Neural-network predictions for possibly hypothetical materials

With ML-r²SCAN, we obtain for amorphous Fe92Si8 oxide (remark: a learned potential made the glass) a static dielectric constant of 13.9. With ML-r²SCAN, we obtain for amorphous Hf0.91Al0.09O1.124N0.554 (remark: a learned potential made the glass) a static dielectric constant of 22.2. With ML-r²SCAN, we obtain for amorphous 55Ta2O5–45SiO2 (mol%) (remark: a learned potential made the glass) a static dielectric constant of 12.4. Calculations on amorphous Si68B32 oxide with ML-r²SCAN (remark: a learned potential made the glass) yield a static dielectric constant of 3.64. With ML-r²SCAN, we obtain for amorphous As31Sb18Se37S14 (remark: a learned potential made the glass) a static dielectric constant of 16.5. With ML-r²SCAN, we obtain for amorphous 43.9Al2O3–37.4SiO2–18.7ZrO2 (mol%) (remark: a learned potential made the glass) a static dielectric constant of 8.5. With ML-r²SCAN, we obtain for amorphous Zr54Sc22C13Hf11 oxide (remark: a learned potential made the glass) a static dielectric constant of 20.6. With ML-r²SCAN, we obtain for amorphous 63.5SiO2–32.3GeO2–4.2Al2O3 (mol%) (remark: a learned potential made the glass) a static dielectric constant of 4.47. With ML-r²SCAN, we obtain for amorphous Ba80Sc20 oxide (remark: a learned potential made the glass) a static dielectric constant of 17.5. With ML-r²SCAN, we obtain for amorphous Ti49Zr47La4 oxide (remark: a learned potential made the glass) a static dielectric constant of 26.7. Calculations on amorphous Hf83Pb10S7 oxide with ML-r²SCAN (remark: a learned potential made the glass) yield a static dielectric constant of 18.3. With ML-r²SCAN, we obtain for amorphous Bi52Si41La7 oxide (remark: a learned potential made the glass) a static dielectric constant of 16.3.